Estimated by a model fitted to DFT

ML-predicted r2SCAN+rVV10 predicts that PdCoO2 (0001) (R-3m) with a silicon ditelluride (10-10) (P-3m1) overlayer has an ideal work of separation of 2.66 J m⁻².
ML-predicted r2SCAN+rVV10 gives ditantalum silicide (101) covered by palladium (111) (remark: this method has passed no lab check, and failed one on pairs that react) an ideal work of separation of 4.7 J m⁻².
ML-predicted r2SCAN+rVV10 gives Fm-3m PtSn2(111) on I41/amd Sn(110) an ideal work of separation of 1.16 J m⁻².
ML-predicted r2SCAN+rVV10 gives F-43m AlP(110) on Pa-3 MgSe2(110) an ideal work of separation of 1.1 J m⁻².
ML-predicted r2SCAN+rVV10 gives Im-3m Ta(100) on P63/mcm Hf5Ge3(10-10) an ideal work of separation of 4.31 J m⁻².
ML-predicted r2SCAN+rVV10 predicts that zinc tin phosphide (100) (I-42d) with a gallium phosphide (110) (F-43m) overlayer has an ideal work of separation of 0.85 J m⁻².
ML-predicted r2SCAN+rVV10 predicts that LaZn5 (11-21) (P6/mmm) with a TiTc (110) (Pm-3m) overlayer has an ideal work of separation of 3.06 J m⁻².
ML-predicted r2SCAN+rVV10 gives R-3m AgScO2(01-12) on C2/m Lu2Si2O7(010) an ideal work of separation of 1.56 J m⁻².
ML-predicted r2SCAN+rVV10 gives molybdenum ditelluride (0001) (P63/mmc) with a carbon (110) (Fd-3m) overlayer an ideal work of separation of 0.44 J m⁻².
ML-predicted r2SCAN+rVV10 predicts that Fddd TiGe2(111) on Pmn21 Cu2MgSiS4(010) (remark: this method failed a lab check: work of separation) has an ideal work of separation of 0.46 J m⁻².
ML-predicted r2SCAN+rVV10 gives copper scandium oxide (11-22) (P63/mmc) with a silicon (110) (Fd-3m) overlayer an ideal work of separation of 1.93 J m⁻².
ML-predicted r2SCAN+rVV10 predicts that gallium(III) selenide (010) (Cc) with a silicon nitride (10-10) (P31c) overlayer has an ideal work of separation of 1.62 J m⁻².